DyAlS2 (space group I-42d), S on Al's site, in the growth that favours it most by ML-r²SCAN with HSE06 band edges (remark: further charges may be stable) => formation energy with Fermi level at valence band top (charge 0) 2.2 eV
Cu2ZnGeSe4 (space group I-42m), Cr on Zn's site, in the growth that favours it most by ML-r²SCAN with HSE06 band edges (remark: further charges may be stable) => formation energy with Fermi level at valence band top (charge 0) 1.0 eV
Cu2 Ge1 S2 Te2 Zn1 (space group C2), S antisite on the Te site, growth conditions giving the lowest defect formation energy by ML-r²SCAN with HSE06 band edges (remark: further charges may be stable) => formation energy with Fermi level at valence band top (charge 0) 0.1 eV
BaAl2(P2O7)2 (space group P-1), In on O's site, in the growth that favours it most by ML-r²SCAN with HSE06 band edges (remark: further charges may be stable) => formation energy with Fermi level at valence band top (charge 0) 5.2 eV
Mg1 N5 O2 P3 Sr1 (space group P2_1/c), Cu interstitial, growth conditions giving the lowest defect formation energy by ML-r²SCAN with HSE06 band edges (remark: further charges may be stable) => formation energy with Fermi level at valence band top (charge 0) 4.4 eV
ordered Mg0.2Cd0.8S (space group R3m), Tm dopant on a Cd site, growth conditions giving the lowest defect formation energy by ML-r²SCAN+rVV10 with HSE06 band edges (remark: further charges may be stable) => formation energy with Fermi level at valence band top (charge 0) 1.5 eV
AgCd2InSe4 (space group I-42m), Mg on In's site, in the growth that favours it most by ML-r²SCAN+rVV10 with HSE06 band edges (remark: further charges may be stable) => formation energy with Fermi level at valence band top (charge 0) 1.1 eV
lithium copper oxide LiCuO (space group I4/mmm), Mg dopant on a Cu site, growth conditions giving the lowest defect formation energy by ML-r²SCAN with HSE06 band edges (remark: further charges may be stable) => formation energy with Fermi level at valence band top (charge 0) 3.5 eV
strontium europium rhodium oxide Sr3EuRhO6 (space group R-3c), H interstitial, growth conditions giving the lowest defect formation energy by ML-r²SCAN with HSE06 band edges (remark: further charges may be stable) => formation energy with Fermi level at valence band top (charge 0) 1.5 eV
As4 Na4 S7 (space group I4/mmm), S antisite on the As site, growth conditions giving the lowest defect formation energy by ML-r²SCAN with HSE06 band edges (remark: further charges may be stable) => formation energy with Fermi level at valence band top (charge 0) 1.2 eV
Si (silicon) (space group Cmcm), substitutional Al, growth conditions giving the lowest defect formation energy by ML-r²SCAN with HSE06 band edges (remark: further charges may be stable) => formation energy with Fermi level at valence band top (charge 0) 1.1 eV
SrNO3F (space group P21/c), O on F's site, in the growth that favours it most by ML-r²SCAN+rVV10 with HSE06 band edges (remark: further charges may be stable) => formation energy with Fermi level at valence band top (charge 0) 1.5 eV
Ba2 C6 Mg1 N6 O6 (space group R-3), H interstitial, growth conditions giving the lowest defect formation energy by ML-r²SCAN with HSE06 band edges (remark: further charges may be stable) => formation energy with Fermi level at valence band top (charge 0) 2.6 eV
Al4 As1 In2 P5 (space group Cm), As vacancy, growth conditions giving the lowest defect formation energy by ML-r²SCAN+rVV10 with HSE06 band edges (remark: further charges may be stable) => formation energy with Fermi level at valence band top (charge 0) 2.8 eV
Ga2 Ge1 Te1 (space group I-42d), F dopant on a Te site, growth conditions giving the lowest defect formation energy by ML-r²SCAN+rVV10 with HSE06 band edges (remark: further charges may be stable) => formation energy with Fermi level at valence band top (charge 0) 2.3 eV
As1 Ca2 F1 (space group P2_1/c), As antisite on the F site, growth conditions giving the lowest defect formation energy by ML-r²SCAN+rVV10 with HSE06 band edges (remark: further charges may be stable) => formation energy with Fermi level at valence band top (charge 0) 1.8 eV
ordered Hg0.5Zn0.5S (space group Pmn2_1), Mn dopant on a Hg site, growth conditions giving the lowest defect formation energy by ML-r²SCAN with HSE06 band edges (remark: further charges may be stable) => formation energy with Fermi level at valence band top (charge 0) -0.1 eV
AuAsS (space group Pca21), N on S's site, in the growth that favours it most by ML-r²SCAN+rVV10 with HSE06 band edges (remark: further charges may be stable) => formation energy with Fermi level at valence band top (charge 0) 3.3 eV
Ag1 F5 Se6 (space group Cmcm), O dopant on a F site, growth conditions giving the lowest defect formation energy by ML-r²SCAN+rVV10 with HSE06 band edges (remark: further charges may be stable) => formation energy with Fermi level at valence band top (charge 0) 0.8 eV
La3 O3 Sb1 (space group C2/m), Br dopant on an O site, growth conditions giving the lowest defect formation energy by ML-r²SCAN with HSE06 band edges (remark: further charges may be stable) => formation energy with Fermi level at valence band top (charge 0) 1.6 eV
SnSiAs2 (space group P3m1), Si on As's site, in the growth that favours it most by ML-r²SCAN+rVV10 with HSE06 band edges (remark: further charges may be stable) => formation energy with Fermi level at valence band top (charge 0) 0.9 eV
HfOS (hafnium oxysulfide) (space group P2_13), Nb dopant on a Hf site, growth conditions giving the lowest defect formation energy by ML-r²SCAN with HSE06 band edges (remark: further charges may be stable) => formation energy with Fermi level at valence band top (charge 0) 1.7 eV
As1 Fe1 Ge1 P2 Te2 (space group C2/m), P antisite on the Te site, growth conditions giving the lowest defect formation energy by ML-r²SCAN with HSE06 band edges (remark: further charges may be stable) => formation energy with Fermi level at valence band top (charge 0) 0.8 eV
magnesium lanthanum lithium telluride MgLaLiTe3 (space group P2_1/m), Mg antisite on the La site, growth conditions giving the lowest defect formation energy by ML-r²SCAN+rVV10 with HSE06 band edges (remark: further charges may be stable) => formation energy with Fermi level at valence band top (charge 0) 1.5 eV
B2 Ca2 Ge2 O9 (space group Pbcn), B antisite on the Ge site, growth conditions giving the lowest defect formation energy by ML-r²SCAN with HSE06 band edges (remark: further charges may be stable) => formation energy with Fermi level at valence band top (charge 0) 1.7 eV
BaTe (space group Fm-3m), Bi on Te's site, in the growth that favours it most by ML-r²SCAN+rVV10 with HSE06 band edges (remark: further charges may be stable) => formation energy with Fermi level at valence band top (charge 0) 1.0 eV
ordered SrTe0.75S0.25 (space group Pmn2_1), In dopant on a Sr site, growth conditions giving the lowest defect formation energy by ML-r²SCAN+rVV10 with HSE06 band edges (remark: further charges may be stable) => formation energy with Fermi level at valence band top (charge 0) 1.2 eV
BaZrO3 (barium zirconate) (space group I4/mcm), N dopant on an O site, growth conditions giving the lowest defect formation energy by ML-r²SCAN with HSE06 band edges (remark: further charges may be stable) => formation energy with Fermi level at valence band top (charge 0) 1.9 eV
Bi1 Br1 O2 Sr1 (space group Cmcm), H interstitial, growth conditions giving the lowest defect formation energy by ML-r²SCAN with HSE06 band edges (remark: further charges may be stable) => formation energy with Fermi level at valence band top (charge 0) 2.3 eV
As1 Bi2 S2 (space group C2/m), C dopant on a S site, growth conditions giving the lowest defect formation energy by ML-r²SCAN+rVV10 with HSE06 band edges (remark: further charges may be stable) => formation energy with Fermi level at valence band top (charge 0) 3.4 eV
RhVO4 (rhodium vanadate) (space group I4_1/amd), native O interstitial, growth conditions giving the lowest defect formation energy by ML-r²SCAN with HSE06 band edges (remark: further charges may be stable) => formation energy with Fermi level at valence band top (charge 0) 2.8 eV
SbCNS3F6 (space group P-1), As on N's site, in the growth that favours it most by ML-r²SCAN+rVV10 with HSE06 band edges (remark: further charges may be stable) => formation energy with Fermi level at valence band top (charge 0) 2.2 eV